formula, theory, areal energy density of the interface [J m⁻²]
"ErSb/Si (001) Schottky junction, with interfacial Cl", ML-r2SCAN, 0.6
LaZn on CdSe(0001), ML-r2SCAN, -2.3
Zr5Si3 on CdTe(001), ML-r2SCAN, 0.3
Ni3Si/InGaP2 (001) Schottky junction, ML-r2SCAN, 0.9